Estimates, from a fitted model

# ML-estimated average volume per atom [Å³ per atom]; ML-estimated formation enthalpy [eV/atom]; ML-estimated highest optical phonon frequency [THz]; ML-estimated bulk modulus K [gigapascals]; ML-estimated Debye temperature θ_D [K]
DySc(CrO3)2 = 10.6 -3.18 21.7 201 583
AsN3 = 14.6 0.65 50.2 20.4 292
K2AsH5O2F6 = 12.5 -1.91 61.5 18.6 267
Ti3Si0.25Ge0.75C2 = 12.2 -0.90 20.4 180 730
ZrBi2C5Br6O5 = 25 -0.91 49.0 12.0 146
CaNi2Sn2 = 19.8 -0.46 6.94 79 244
Cr3Ru = 12.6 0.05 8.43 222 492
ZnBiIO2 = 21 -1.25 17.7 43.8 195
Cs2NiFeC6N4.98P1.02 = 17.6 -0.11 61.8 47.4 305
NiH6C4O4 [P21/c] = 9.4 -0.61 108 19.5 374
GdNi4Ge2 = 14.3 -0.55 8.98 138 321
TaTl3 = 23 0.24 3.94 70 146
Cs2Li5B6H25 = 11.0 -0.38 72.1 13.8 304
Ba2CoTaO6 = 13.2 -2.87 23.5 160 436
CoH4SeO5 = 9.8 -1.02 79.2 38.4 368
SrLa2MnS5 = 24 -2.13 10.9 61 270
Sr6Ga5N = 28 -0.52 10.0 39.6 243
Na2RbBF6 = 14.0 -3.15 30.4 33.5 318
CsCdCO3F = 16.0 -1.94 43.8 58 270
Eu0.97Ba0.03VSe4 [I41/amd] = 25 -1.18 9.82 41.6 179
Ba3As4O13 = 15.8 -2.21 28.2 57 320
KPSF4 = 17.9 -2.52 27.0 11.3 208
NiC12O5 = 15.6 -0.14 73.1 19.0 315
CsK2H4F3O2 = 14.5 -1.96 72.2 21.0 252
OsGeTe = 19.4 -0.16 8.43 130 314
ErGe0.04Al1.96 = 19.9 -0.54 9.69 89 391
TlPbSClO4 = 17.9 -1.39 31.6 30.5 189
Zr0.2Sc0.8 = 24 -0.12 6.41 61 325
RbVNiF6 = 14.3 -2.88 18.7 47.9 325
Rb2Si3ZrO9 = 14.7 -3.15 32.1 72 482
Be2Cu2P2H12O15 = 8.8 -1.59 102 40.7 483
C2FO4RbSn = 16.0 -1.72 48.9 25.4 253